Estimated by a model fitted to DFT

{"formula": "P2_1/m V2O5 (001)/Pmmm KAuO2 (011)", "xc": "surrogate r2SCAN+rVV10", "work of separation [J/m²]": 0.52}
{"formula": "Cmc2_1 Ag5SbS4 (010)/R-3m Ca2PI (0001)", "xc": "surrogate r2SCAN+rVV10", "work of separation [J/m²]": 0.37}
{"formula": "P63/mmc Co(0001) on R-3m Bi(0001)", "xc": "surrogate r2SCAN+rVV10", "work of separation [J/m²]": 1.22}
{"formula": "Si-terminated Mo5Si3 (110)/Hf (0001) interface", "xc": "surrogate r2SCAN+rVV10", "remark": "this method has passed no lab check, and failed one on pairs that react", "work of separation [J/m²]": 3.72}
{"formula": "Fm-3m BaO (100)/Fm-3m K2Te (110)", "xc": "surrogate r2SCAN+rVV10", "work of separation [J/m²]": 0.33}
{"formula": "P6_3/mmc Cd (10-11)/Fd-3m Ti2C (100)", "xc": "surrogate r2SCAN+rVV10", "work of separation [J/m²]": 2.33}
{"formula": "Pm-3m Ti3InN (100)/Fm-3m Li2S (111)", "xc": "surrogate r2SCAN+rVV10", "remark": "this method failed a lab check: work of separation", "work of separation [J/m²]": 0.56}
{"formula": "PbF2 (111)/Ca (111) interface", "xc": "surrogate r2SCAN+rVV10", "remark": "this method failed a lab check: a work of adhesion's change between two substrates", "work of separation [J/m²]": 1.06}
{"formula": "P4/mmm CoPt(100) on I4/mmm TaNi2(112)", "xc": "surrogate r2SCAN+rVV10", "work of separation [J/m²]": 5.11}
{"formula": "R-3m Y2C (0001)/I-42d CuBSe2 (110)", "xc": "surrogate r2SCAN+rVV10", "remark": "this method failed a lab check: work of separation", "work of separation [J/m²]": 1.9}
{"formula": "Pnma BaBr2(100) on Pnma YF3(010)", "xc": "surrogate r2SCAN+rVV10", "work of separation [J/m²]": 0.32}
{"formula": "I4/mcm Hf2Ge (112)/Im-3m Mo (100)", "xc": "surrogate r2SCAN+rVV10", "work of separation [J/m²]": 4.56}
{"formula": "TaC (110)/Y (0001) interface", "xc": "surrogate r2SCAN+rVV10", "remark": "this method has passed no lab check, and failed one on pairs that react", "work of separation [J/m²]": 4.65}
{"formula": "P6/mmm YSi2 (11-20)/P6_3/mmc Er (0001)", "xc": "surrogate r2SCAN+rVV10", "work of separation [J/m²]": 2.58}
{"formula": "Pm-3n Mo3Ge(100) on Fm-3m Th(100)", "xc": "surrogate r2SCAN+rVV10", "work of separation [J/m²]": 3.54}
{"formula": "P-4m2 Ga2AsP (100) [zincblende (110)]/P-3m1 CaMg2Sb2 (0001)", "xc": "surrogate r2SCAN+rVV10", "work of separation [J/m²]": 0.88}
{"formula": "P4/nmm TaMoN (001)/R-3m Y2C (0001)", "xc": "surrogate r2SCAN+rVV10", "work of separation [J/m²]": 2.36}
{"formula": "Pm-3m CoGa (111)/P6_3/mmc Hf2S (0001)", "xc": "surrogate r2SCAN+rVV10", "work of separation [J/m²]": 4.83}
{"formula": "TiB (101)/CuAu (101) interface", "xc": "surrogate r2SCAN+rVV10", "remark": "this method has passed no lab check, and failed one on pairs that react", "work of separation [J/m²]": 2.98}
{"formula": "Ni(111) on Ta3N5(011) (pseudobrookite structure)", "xc": "surrogate r2SCAN+rVV10", "remark": "this method failed its lab check", "work of separation [J/m²]": 1.99}
{"formula": "I4/m Ti5Te4 (110)/I4_1/amd Sn (110)", "xc": "surrogate r2SCAN+rVV10", "work of separation [J/m²]": 0.8}
{"formula": "I4/mcm Pt3Ge (211)/Immm RbO (011)", "xc": "surrogate r2SCAN+rVV10", "remark": "this method failed a lab check: work of separation", "work of separation [J/m²]": 0.7}
{"formula": "Pnma IrGe (001)/P4/nmm ZrSiSe (001)", "xc": "surrogate r2SCAN+rVV10", "work of separation [J/m²]": 0.64}
{"formula": "Pm-3m SrTl(111) on R-3m Ba3P2O8(0001)", "xc": "surrogate r2SCAN+rVV10", "remark": "this method failed a lab check: work of separation", "work of separation [J/m²]": 1.01}
{"formula": "I4/mmm In (101)/Fm-3m K2PdCl6 (111)", "xc": "surrogate r2SCAN+rVV10", "remark": "this method failed a lab check: work of separation", "work of separation [J/m²]": 0.68}
{"formula": "Cmcm La3TaO7 (110)/C2/c GdNbO4 (22-1)", "xc": "surrogate r2SCAN+rVV10", "work of separation [J/m²]": 1.7}
{"formula": "Ce(001) on RuO2(110) (rutile structure)", "xc": "surrogate r2SCAN+rVV10", "remark": "this method has passed no lab check, and failed one on pairs that react", "work of separation [J/m²]": 5.4}
{"formula": "I4/mmm Pt2Si (101)/I4/mmm WSi2 (110)", "xc": "surrogate r2SCAN+rVV10", "work of separation [J/m²]": 3.52}
{"formula": "Fm-3m Pd (100)/Cmc2_1 Mg2PN3 (100)", "xc": "surrogate r2SCAN+rVV10", "remark": "this method failed a lab check: work of separation", "work of separation [J/m²]": 1.69}
{"formula": "Fm-3m Pd (110)/P4/mmm FeNi (101)", "xc": "surrogate r2SCAN+rVV10", "work of separation [J/m²]": 3.85}
{"formula": "Fm-3m Pt(100) on Pm-3m NiAl(110)", "xc": "surrogate r2SCAN+rVV10", "work of separation [J/m²]": 4.66}
{"formula": "Pbcn W2C(101) on P4/mmm NbRu(101)", "xc": "surrogate r2SCAN+rVV10", "work of separation [J/m²]": 4.97}